(10-13)-oriented Re2C surface in P63/mmc, #194
functional: ML-r²SCAN+rVV10
E_vac − E_F: 4.96 eV

(0001)-oriented Ti2FeIr3 surface in R-3m, #166
functional: ML-r2SCAN meta-GGA
E_vac − E_F: 4.05 eV

(2 0 1)-oriented Lu3Os surface in Pnma, #62
functional: ML-DFT (PBEsol)
E_vac − E_F: 3.19 eV

Y2Rh3Ta in R-3m, (11-26) surface
functional: ML-r2SCAN meta-GGA
E_vac − E_F: 3.49 eV

(10-10)-oriented niobium germanium carbide surface in P63/mmc, #194
functional: ML-r2SCAN meta-GGA
E_vac − E_F: 3.95 eV

(0 0 1)-oriented CaCrIn5 surface in P4/mmm, #123
functional: ML-r2SCAN meta-GGA
E_vac − E_F: 3.69 eV

(1 1 0)-oriented HfMgZn2 surface in P4/mmm, #123
functional: ML-r2SCAN meta-GGA
E_vac − E_F: 4.07 eV

(0 1 0)-oriented K3ZrTa5C20 surface in P1, #1
functional: ML-r2SCAN meta-GGA
E_vac − E_F: 1.83 eV